# Neural-network predictions for known or invented materials

Ge₂In₂S₃ [P3m1] was studied in ML-r2SCAN+rVV10, where its bulk modulus B equals 35.3 GPa. FeInIrTi [F4̄3m] was studied in ML-r²SCAN, where its ωp equals 2.00 eV. In0.125Ga0.875N/In0.25Al0.625Ga0.125N on ZnO(0001) was studied in ML-HSE06+SOC (remark: this method failed a lab check), where its conduction band offset Ec(second layer) − Ec(first layer) equals 0.38 eV. S hopping between interstitial positions in cadmium sulphide [F4̄3m] (path: the easiest) was studied in ML-r2SCAN+rVV10 on a learned potential's paths, where its Em equals 0.42 eV. Ba2CuPtO6 [P-3m1] was studied in ML-r²SCAN, where its E_form equals -1.63 eV per atom. Within ML-r²SCAN, CaGaIrSn [Cmc2₁] is found to have a modulus of rigidity (G) of 39.3 GPa. Within ML-r2SCAN+rVV10 with HSE06 band edges, AlSb (110) contacted by Ni₂Si (101) (remark: this method failed a lab check) is found to have an electron injection barrier of 0.88 eV. Mg3MnO4 [Pmn21] was studied in ML-r2SCAN+rVV10, where its predicted bandgap energy equals 1.94 eV. Mn₆Mo₅ReTa₃V₉ [Cmmm] was studied in ML-r²SCAN, where its ωp equals 3.79 eV. Within ML-r²SCAN, a neutral La vacancy in LaZn4 [Cmcm] (La-rich) is found to have an E_form of 3.61 eV. Within ML-r²SCAN, the (1 0 2) face of Ba₂ClSb [I4₁/amd] is found to have a surface energy per unit area of 0.37 J m-2. In0.375Ga0.625As/In0.25Al0.125Ga0.625As0.875Sb0.125 on GaAs(001) was studied in ML-HSE06+SOC (remark: this method failed a lab check), where its conduction band offset Ec(second layer) − Ec(first layer) equals 0.24 eV. GaAs (110)/PtGeSe (010) was studied in ML-r2SCAN+rVV10 with HSE06 band edges, where its valence band offset Ev(film) − Ev(substrate) equals 0.24 eV. Within ML-r2SCAN with HSE06's shift, glassy SiO₂–TeO₂–Al₂O₃ (43.4 mol% SiO₂, 42.3 mol% TeO₂, 14.3 mol% Al₂O₃) (remark: a learned potential made the glass; this method failed a lab check) is found to have a predicted optical band gap (Tauc) of 4.08 eV. Within ML-r²SCAN, a neutral vacant O site (Va_O) in AlO₆Sc₃ [P1] (O-rich conditions) is found to have an E_form of 6.81 eV. Within ML-r2SCAN+rVV10, a Ti₃SiC₂ (0001)/Ge (111) junction (remark: this method failed a lab check) is found to have an interfacial work of separation of 3.46 J m-2. Within ML-DD-RSH-CAM, substitutional Li on the Zn site (Li_Zn) in S₄Sc₂Zn [Fd3̄m] (remark: further charges may be stable) is found to have a trap level Et − Ev (0/−) of 0.08 eV. monolayer BiOBr on PtTe2 was studied in ML-r2SCAN+rVV10, where its Wad (unrelaxed) equals 0.22 J m-2. O₆RhSr₂Te [C2/m] was studied in ML-HSE, where its predicted bandgap energy equals 2.15 eV. Ag hopping between interstitial positions in AgGaSe₃Zn [Cm] (ion charge: 1, path: the easiest) was studied in ML-HSE06 on a learned potential's paths, where its Em equals 0.10 eV. glassy Ge₂₃Te₅₄Se₂₃ (at.%) was studied in ML-r2SCAN+D3 (remark: a learned potential made the glass), where its predicted band gap excluding tail states equals 1.08 eV. glassy In₁₅Ge₂₄As₃₆Se₂₅ (at.%) was studied in ML-r2SCAN with HSE06's shift (remark: a learned potential made the glass; this method failed a lab check), where its predicted optical band gap (Tauc) equals 0.61 eV. Within ML-HSE, B₁₀O₂₁Pb₆ [P1̄] is found to have a high-frequency relative permittivity of 3.50. GaNaO₄Sn [Pnma] was studied in ML-HSE, where its predicted bandgap energy equals 3.77 eV.